ML estimates for materials that may not exist:

ML-r2SCAN+rVV10 predicts that Rb2NaGaP2 (Ibam) (remark: without LO-TO splitting) has a top zone-centre optical mode of 292 1/cm.
ML-PBEsol+U predicts that OsCl3 (C2/m) (remark: without LO-TO splitting) has a top zone-centre optical mode of 359 1/cm.
ML-r2SCAN meta-GGA gives PtTi5N4 (P63/mmc) (remark: without LO-TO splitting) a top zone-centre optical mode of 608 1/cm.
ML-r2SCAN meta-GGA gives CuWO3F2 (P21/m) (remark: without LO-TO splitting) a top zone-centre optical mode of 1003 1/cm.
ML-r2SCAN+U gives RaF3 (R-3) (remark: without LO-TO splitting) a top zone-centre optical mode of 383 1/cm.
ML-r2SCAN+rVV10 gives Ni4B3PPd8 (C2/m) (remark: without LO-TO splitting) a top zone-centre optical mode of 593 1/cm.
ML-r2SCAN meta-GGA gives HgZn2Se3 (Imm2) (remark: without LO-TO splitting) a top zone-centre optical mode of 217 1/cm.
ML-r2SCAN meta-GGA predicts that CaZnSiO4 (Pnma) (remark: without LO-TO splitting) has a top zone-centre optical mode of 981 1/cm.
ML-r2SCAN meta-GGA predicts that Gd2W3O12 (P213) (remark: without LO-TO splitting) has a top zone-centre optical mode of 1014 1/cm.
ML-r2SCAN+rVV10 gives La6Ho4Po6Te4S5 (P31c) (remark: without LO-TO splitting) a top zone-centre optical mode of 272 1/cm.
ML-r2SCANh predicts that Al2Zn9NiSe5S8 (P21/c) (remark: without LO-TO splitting) has a top zone-centre optical mode of 447 1/cm.
ML-r2SCAN+rVV10 gives BiSc3S6 (P21/m) (remark: without LO-TO splitting) a top zone-centre optical mode of 373 1/cm.
ML-r2SCAN+U predicts that CsNaMnO2 (Cccm) (remark: without LO-TO splitting) has a top zone-centre optical mode of 538 1/cm.
ML-r2SCAN+rVV10 predicts that Mg(BiF4)2 (C2/m) (remark: without LO-TO splitting) has a top zone-centre optical mode of 514 1/cm.
ML-r2SCAN meta-GGA predicts that CaSi(BO3)2 (R-3) (remark: without LO-TO splitting) has a top zone-centre optical mode of 1276 1/cm.
ML-r2SCAN+U gives CsTlSi2AgF11 (P-1) (remark: without LO-TO splitting) a top zone-centre optical mode of 789 1/cm.
ML-r2SCAN meta-GGA gives NaCaPdH3 (R-3m) (remark: without LO-TO splitting) a top zone-centre optical mode of 1636 1/cm.
ML-r2SCAN meta-GGA predicts that Ac7B7H12C22N18 (P-1) (remark: without LO-TO splitting) has a top zone-centre optical mode of 3110 1/cm.
ML-r2SCAN+U gives Mo(PO4)F (C2/m) (remark: without LO-TO splitting) a top zone-centre optical mode of 1143 1/cm.
ML-r2SCANh gives BaMn2O5 (Pnma) (remark: without LO-TO splitting) a top zone-centre optical mode of 784 1/cm.
ML-r2SCAN meta-GGA gives Ba2ScAsO6 (P-1) (remark: without LO-TO splitting) a top zone-centre optical mode of 756 1/cm.
ML-r2SCAN meta-GGA gives Ag2CdSiTeS3 (Cm) (remark: without LO-TO splitting) a top zone-centre optical mode of 488 1/cm.
ML-r2SCAN meta-GGA gives Na4MgZnSnHgS8 (R3) (remark: without LO-TO splitting) a top zone-centre optical mode of 376 1/cm.
ML-r2SCAN+U+rVV10 gives FeMoI3F3 (P4bm) (remark: without LO-TO splitting) a top zone-centre optical mode of 466 1/cm.
ML-r2SCAN meta-GGA predicts that Ag2AsSe2 (C2/m) (remark: without LO-TO splitting) has a top zone-centre optical mode of 249 1/cm.
ML-r2SCAN meta-GGA predicts that Bi3GaO6 (Cmc21) (remark: without LO-TO splitting) has a top zone-centre optical mode of 654 1/cm.
ML-r2SCAN meta-GGA gives Rb2CN2 (C2/m) (remark: without LO-TO splitting) a top zone-centre optical mode of 2058 1/cm.
ML-r2SCAN+rVV10 gives Sr3In2O2S4 (P21/c) (remark: without LO-TO splitting) a top zone-centre optical mode of 593 1/cm.
ML-HSE06 hybrid DFT gives C6H4N2O4 (P21/c) (remark: without LO-TO splitting) a top zone-centre optical mode of 3260 1/cm.
ML-r2SCAN+U gives AlAsO4 (Ima2) (remark: without LO-TO splitting) a top zone-centre optical mode of 1029 1/cm.
ML-r2SCAN meta-GGA gives FeGeO3 (P-31m) (remark: without LO-TO splitting) a top zone-centre optical mode of 768 1/cm.
ML-r2SCAN+rVV10 gives Ba12Hf2ZrTe18 (P-4b2) (remark: without LO-TO splitting) a top zone-centre optical mode of 187 1/cm.